None of the values below was calculated or measured; each is a machine-learned estimate of what the named method would yield. Some random noise has been added.

Note on the Pd (001)/ZrO2 (-111) (baddeleyite type) stack with an amount of fluorine equivalent to 0.67 ML between the layers (remark: not checked against measurements): relaxed work of separation (cost per unit area of detaching the film, with the impurity on the more favourable face) with ML-DFT-r2SCAN is 1.2 J m-2.
For CuAu (101) bonded to FeB-structured TiSi (210) with 2.1e14 atoms/cm² of chlorine in between (remark: not checked against measurements), ML-DFT-r2SCAN gives the relaxed work of separation (cost per unit area of detaching the film, with the impurity on the more favourable face) as 1.04 J m-2.
Modelling the Sc (0001)/ζ-Fe2N-structured W2C (111) boundary decorated with a sheet density of 6.8e14 zirconium atoms per cm² (remark: this method has passed no lab check, and failed one on pairs that react) with ML-r2SCAN+rVV10, one finds that the separation energy per unit area (after relaxation, impurity kept on the side that minimizes the energy) is 3.1 J m-2.
Here the relaxed separation work for a film of CuAu (101) on calcium hexaboride-structured YB6 (111) with 7.8 atoms/nm² of boron at the interface (remark: this method has passed no lab check, and failed one on pairs that react) is given by ML-r2SCAN+rVV10 as 2.3 J m-2.
ML-r2SCAN+rVV10 work of separation (relaxed, with the impurity staying on whichever surface gives the lower energy) for Ni (111) bonded to N-terminated ε-Fe2N-structured Ta2N (11-21) with fluorine at 10.8 atoms per nm² in between (remark: this method has passed no lab check, and failed one on pairs that react): 0.8 J m-2.
The table lists the ML-r2SCAN+rVV10 relaxed adhesion energy (work per area to split the interface, minimized over which surface keeps the impurity) for an overlayer of Co (0001) on SiO2 (101) (α-cristobalite type) with 4.9 atoms/nm² of chromium at the buried interface (remark: this method failed a lab check: a work of adhesion's change between two substrates) as 0.5 J m-2.
Estimated separation energy per unit area (after relaxation, impurity kept on the side that minimizes the energy) for Ni (111) deposited over an amount of chlorine equivalent to 1/2 ML on Hf-terminated orthorhombic perovskite-structured SrHfO3 (010) (remark: this method failed a lab check: a work of adhesion's change between two substrates) (ML-r2SCAN+rVV10): 0.6 J m-2.
The ML-DFT-r2SCAN prediction for the relaxed separation energy per unit area of the Sb (0001)/wurtzite-structured GaN (11-20) junction incorporating oxygen impurities at 1.2e15 cm⁻² (remark: not checked against measurements) is 0.1 J m-2.
Our ML-DFT-r2SCAN estimate of the interfacial work of separation for Au (111) on rock salt-structured TiN (110) with 4.6 hydrogen atoms per square nanometre trapped beneath the film (remark: not checked against measurements) is 1.4 J m-2.
For a system consisting of W (110) bonded to B-terminated aluminium diboride-structured ScB2 (11-21) with nitrogen impurities at 1.2e15 cm⁻² in between (remark: not checked against measurements), the ML-DFT-r2SCAN work of separation (relaxed separated slabs minus the joined interface, per unit area, with the impurity on its preferred side) is 2.9 J m-2.
The ML-DFT-r2SCAN prediction for the separation energy per unit area (after relaxation, impurity kept on the side that minimizes the energy) of the Cu (001)/rock salt-structured TiC (110) interface with carbon at 6.3 atoms per nm² (remark: not checked against measurements) is 1.77 J m-2.
The ML-DFT-r2SCAN relaxed separation work (lower of the values for leaving the impurity on the film or on the substrate) for the interface between Ta (110) and MoSi-terminated A15-structured Mo3Si (001) containing oxygen at 0.25 monolayer coverage (remark: not checked against measurements) is 2.91 J m-2.
System: the Ag (111)/calcium hexaboride-structured YB6 (111) stack with 6.9e14 atoms/cm² of sulfur between the layers (remark: this method has passed no lab check, and failed one on pairs that react); functional: ML-r2SCAN+rVV10; interfacial work of separation (both surfaces relaxed, impurity retained by the one that binds it more strongly): 0.6 J m-2.
Property: relaxed film-substrate work of separation; system: a film of Pd (111) on olivine-structured BeAl2O4 (100) with 12.4 atoms of carbon per square nanometre at the interface (remark: not checked against measurements); ML-DFT-r2SCAN value: 0.51 J m-2.
The value we adopt for the ML-r2SCAN+rVV10 relaxed separation work (lower of the values for leaving the impurity on the film or on the substrate) of the Rh (111)/delafossite-structured PdCoO2 (01-12) stack with chromium at a dose of 1.2e15 cm^-2 between the layers (remark: this method has passed no lab check, and failed one on pairs that react) is 3.75 J m-2.
Based on ML-r2SCAN+rVV10, the work of separation (relaxed separated slabs minus the joined interface, per unit area, with the impurity on its preferred side) for Mo (110) on rock salt-structured NbC (001) with boron at 10.0 atoms per nm² where the two meet (remark: this method has passed no lab check, and failed one on pairs that react) is estimated at about 3.9 J m-2.
The short answer is that the ML-r2SCAN+rVV10 relaxed work of adhesion for the Ba (110)/Zr-terminated aluminium diboride-structured ZrB2 (0001) interface with 1.67 ML of fluorine (remark: this method has passed no lab check, and failed one on pairs that react) is 1.1 J m-2.
